Estimated by a model fitted to DFT

Within surrogate r²SCAN+rVV10, an In (101)/HfO2 (210) (polar orthorhombic hafnia type) stack (remark: this method failed a lab check: a work of adhesion's change between two substrates) is found to have an interface separation energy of 0.78 J/m².
Within surrogate r²SCAN+rVV10, a Ru (0001)/rock salt-structured VN (110) stack (remark: this method has passed no lab check, and failed one on pairs that react) is found to have an interface separation energy of 4.28 J/m².
a film of cubic ScPd3 (110) on tetragonal Zr5Te4 (110) was studied in surrogate r²SCAN+rVV10, where its work of separation per unit area equals 2.21 J/m².
Within surrogate r²SCAN+rVV10, a film of hexagonal NiSb (0001) on cubic Rb2PtCl6 (111) (remark: this method failed a lab check: work of separation) is found to have a work of separation per unit area of 1.41 J/m².
Within surrogate r²SCAN+rVV10, a film of orthorhombic NiB (111) on orthorhombic SrRuO3 (010) is found to have a work of separation per unit area of 2.48 J/m².
Within surrogate r²SCAN+rVV10, P-3m1 BaMg2Bi2(10-11) on Pnma CaSnO3(001) is found to have a work of separation per unit area of 1.09 J/m².
a film of trigonal SiTe2 (0001) on hexagonal Hf (10-10) was studied in surrogate r²SCAN+rVV10, where its work of separation per unit area equals 2.82 J/m².
P42/mnm TiO2(100) on Fm-3m LuN(100) was studied in surrogate r²SCAN+rVV10, where its work of separation per unit area equals 0.97 J/m².
I4/mcm Ta2Si(101) on C2/m Ga2O3(100) was studied in surrogate r²SCAN+rVV10 (remark: this method failed a lab check: work of separation), where its work of separation per unit area equals 1.48 J/m².
Within surrogate r²SCAN+rVV10, a film of hexagonal AlTi4N3 (0001) on tetragonal NbGa3 (001) is found to have a work of separation per unit area of 4.47 J/m².
Within surrogate r²SCAN+rVV10, a film of monoclinic CoGe (100) on rhombohedral PdCoO2 (01-12) is found to have a work of separation per unit area of 1.93 J/m².
Within surrogate r²SCAN+rVV10, a film of tetragonal AgTaF6 (001) on tetragonal ZrO2 (100) is found to have a work of separation per unit area of 0.97 J/m².
Within surrogate r²SCAN+rVV10, a film of hexagonal Os (0001) on trigonal Ta2C (01-11) is found to have a work of separation per unit area of 4.88 J/m².
Within surrogate r²SCAN+rVV10, a Pt3Sn (111)/sinoite-structured Si2N2O (010) stack (remark: this method failed its lab check) is found to have an interface separation energy of 2.03 J/m².
Within surrogate r²SCAN+rVV10, a film of cubic PaIr3 (110) on hexagonal TaS2 (0001) is found to have a work of separation per unit area of 2.37 J/m².
Within surrogate r²SCAN+rVV10, R-3m PtCoO2(0001) on P3121 GeO2(10-11) (remark: this method failed a lab check: work of separation) is found to have a work of separation per unit area of 3.92 J/m².
Within surrogate r²SCAN+rVV10, a film of orthorhombic TaB (111) on cubic Al (100) is found to have a work of separation per unit area of 3.61 J/m².
Within surrogate r²SCAN+rVV10, a CuZn (110)/thortveitite-structured Sc2Si2O7 (110) stack (remark: this method failed a lab check: a work of adhesion's change between two substrates) is found to have an interface separation energy of 0.73 J/m².
Within surrogate r²SCAN+rVV10, a film of cubic YAg (110) on cubic ZnTe (100) (remark: this method failed a lab check: work of separation) is found to have a work of separation per unit area of 1.53 J/m².
Within surrogate r²SCAN+rVV10, a film of cubic Al (100) on TiO2 (112) [I41/amd] (remark: this method failed a lab check: work of separation) is found to have a work of separation per unit area of 1.13 J/m².
a film of orthorhombic Y4C5 (010) on orthorhombic CaH2 (100) was studied in surrogate r²SCAN+rVV10 (remark: this method failed a lab check: work of separation), where its work of separation per unit area equals 1.89 J/m².
a film of W (110) [Im-3m] on hexagonal LaGa2 (10-11) was studied in surrogate r²SCAN+rVV10, where its work of separation per unit area equals 3.2 J/m².
Within surrogate r²SCAN+rVV10, I41/amd ScVO4(110) on R-3m BaGeF6(11-20) is found to have a work of separation per unit area of 0.38 J/m².
a film of tetragonal MoO2 (100) on orthorhombic GeSe (100) was studied in surrogate r²SCAN+rVV10 (remark: this method failed a lab check: work of separation), where its work of separation per unit area equals 0.36 J/m².